Estimates for ideal, clean interfaces

Q: What does estimated r²SCAN+rVV10 give for the orthorhombic MgB₄(101)/rhombohedral RbTbSe₂(101̄4) interface?
A: The ideal work of separation (W_sep) is 1.37 J/m².

Q: What does estimated r²SCAN+rVV10 give for Pnma IrSi(101) on P-3m1 La2O2S(01-11) (remark: this method failed a lab check: work of separation)?
A: The ideal work of separation (W_sep) is 1.06 J/m².

Task: estimate the estimated r²SCAN+rVV10 result for the tetragonal TaAs(001)/cubic Rb₂PtCl₆(100) interface (remark: this method failed a lab check: work of separation).
Answer: ideal work of separation (W_sep) 0.17 J/m²

Q: What does estimated r²SCAN+rVV10 give for the cubic HfB₁₂(111)/orthorhombic BaPd(010) interface?
A: The ideal work of separation (W_sep) is 2.02 J/m².

Task: estimate the estimated r²SCAN+rVV10 result for the orthorhombic Pd₃Te₂(021)/cubic CoGa(110) interface.
Answer: ideal work of separation (W_sep) 2.2 J/m²

Q: What does estimated r²SCAN+rVV10 give for Bi(0001) on LiCl(001) (rock salt structure) (remark: this method failed a lab check: a work of adhesion's change between two substrates)?
A: The separation work is 0.22 J/m².

Task: estimate the estimated r²SCAN+rVV10 result for the oP₁₀-CrB₄(100)/perovskite PrScO₃(001) interface (remark: this method failed a lab check: work of separation).
Answer: ideal work of separation (W_sep) 2.31 J/m²

Q: What does estimated r²SCAN+rVV10 give for R-3m CuFeO2(01-12) on P-3m1 CaMg2N2(0001)?
A: The ideal work of separation (W_sep) is 1.39 J/m².

Q: What does estimated r²SCAN+rVV10 give for the trigonal Ti₂O(101̄0)/tetragonal CuAl₂(110) interface?
A: The ideal work of separation (W_sep) is 3.6 J/m².

Task: estimate the estimated r²SCAN+rVV10 result for the C40 NbGe₂(0001)/orthorhombic MgB₄(100) interface (remark: this method failed a lab check: work of separation).
Answer: ideal work of separation (W_sep) 1.93 J/m²

Task: estimate the estimated r²SCAN+rVV10 result for the β-Mn-type Mo₃Al₂C(100)/cubic HfN(100) interface.
Answer: ideal work of separation (W_sep) 3.01 J/m²

Q: What does estimated r²SCAN+rVV10 give for CuZn(110) on BaF2(111) (fluorite structure) (remark: this method failed a lab check: a work of adhesion's change between two substrates)?
A: The separation work is 0.43 J/m².

Q: What does estimated r²SCAN+rVV10 give for the tetragonal Zr₃Ge(100)/AlB2-type YSi₂(101̄0) interface?
A: The ideal work of separation (W_sep) is 3.51 J/m².

Task: estimate the estimated r²SCAN+rVV10 result for P3221 SiO2(10-11) on Pm-3m RbAu(110).
Answer: ideal work of separation (W_sep) 1.44 J/m²

Q: What does estimated r²SCAN+rVV10 give for P42/mnm MnF2(110) on P63mc CdBr2(0001) [4H polytype]?
A: The ideal work of separation (W_sep) is 0.22 J/m².

Q: What does estimated r²SCAN+rVV10 give for the cubic Fe₄N(110)/trigonal Co₂AlSi₂(112̄0) interface?
A: The ideal work of separation (W_sep) is 3.45 J/m².

Task: estimate the estimated r²SCAN+rVV10 result for the C40 NbGe₂(101̄1)/hexagonal NiSb(101̄0) interface.
Answer: ideal work of separation (W_sep) 1.93 J/m²

Task: estimate the estimated r²SCAN+rVV10 result for Fd-3m LaPt2(111) on Pm-3m HoTl(111).
Answer: ideal work of separation (W_sep) 3.02 J/m²

Q: What does estimated r²SCAN+rVV10 give for the fcc Cu(110)/rhombohedral PdCoO₂(011̄2) interface?
A: The ideal work of separation (W_sep) is 2.15 J/m².

Task: estimate the estimated r²SCAN+rVV10 result for the hexagonal VB₂(101̄1)/fcc Au(110) interface.
Answer: ideal work of separation (W_sep) 2.6 J/m²

Task: estimate the estimated r²SCAN+rVV10 result for the D022 NbGa₃(101)/hexagonal MoTe₂(0001) interface (remark: this method failed a lab check: work of separation).
Answer: ideal work of separation (W_sep) 0.63 J/m²

Task: estimate the estimated r²SCAN+rVV10 result for Sc(0001)/MoO₂(010) (tugarinovite structure) (remark: this method has passed no lab check, and failed one on pairs that react).
Answer: separation work 4.09 J/m²

Task: estimate the estimated r²SCAN+rVV10 result for P21/m MoTe2(001) on Pnma CoB(001).
Answer: ideal work of separation (W_sep) 1.11 J/m²

Q: What does estimated r²SCAN+rVV10 give for the cubic LaMg(111)/cubic YZn(111) interface?
A: The ideal work of separation (W_sep) is 2.2 J/m².